Machine-learning estimates

[ML-r2SCAN+rVV10] Ba2Nb3S6 (space group C2/m): plasma energy ħω_p = 2.09 eV
[ML-r²SCAN] IrNi₂Ti (space group P3m1): plasma energy ħω_p = 3.23 eV
[ML-r²SCAN] Ru₂ZrGe₂ (space group I4/mmm): plasma energy ħω_p = 4.59 eV
[ML-r2SCAN+rVV10] VFe3Cu6Ag2F32 (space group C2/m): plasma energy ħω_p = 0.70 eV
[ML-r²SCAN] Cd₆Ta₆Hf (space group P6/mmm): plasma energy ħω_p = 3.12 eV
[ML-r²SCAN] SrAg4 (space group I4/mmm): plasma energy ħω_p = 5.65 eV
[ML-r²SCAN] AlPdAu₂ (space group Fmmm): plasma energy ħω_p = 5.96 eV
[ML-r²SCAN] Co₂Ge₃ (space group C2/c): plasma energy ħω_p = 2.25 eV
[ML-r²SCAN] ScZrRhCu (space group F-43m): plasma energy ħω_p = 4.78 eV
[ML-r²SCAN] W₄CrMn₁₂Ti₂ (space group I4/mmm): plasma energy ħω_p = 2.02 eV
[ML-r²SCAN] MgTi3Nb4AlGa3C4 (space group Cmmm): plasma energy ħω_p = 2.85 eV
[ML-r²SCAN] Cu₅Pt₂Au (space group P4/mmm): plasma energy ħω_p = 6.25 eV
[ML-r²SCAN] Ga₃IrY (space group Pm-3m): plasma energy ħω_p = 3.32 eV
[ML-r²SCAN] GaMn₂Ti₃ (space group P4/mmm): plasma energy ħω_p = 3.02 eV
[ML-r²SCAN] Ag4Au2Sn (space group C2/m): plasma energy ħω_p = 6.41 eV
[ML-r²SCAN] La3Ni2Ir7 (space group R-3m): plasma energy ħω_p = 2.62 eV